A fitted model's guesses for materials that may not exist (not calculations):

We ran ML-r²SCAN on GaZn2NaO4(201) surface [P-42m] and found that its surface energy is 1.1 J/m^2. We ran ML-r²SCAN+rVV10 with HSE06 band edges on Se_I in stannous iodide [Pbam] (remark: further charges may be stable) and found that its (0/-) CTL above the VBM is 0.4 eV. We ran ML-r²SCAN+rVV10 on Cu (111) on a Mo-ended SrMoO3 (001) substrate (remark: this method failed a lab check) and found that its ideal work of separation is 1.7 J/m^2. When Si-Y-Al-O glass (cation ratio Si:Y:Al = 49:29:22) is calculated with ML-r²SCAN with HSE06's shift (remark: a learned potential made the glass; this method failed a lab check), the predicted Tauc optical gap is 6.4 eV.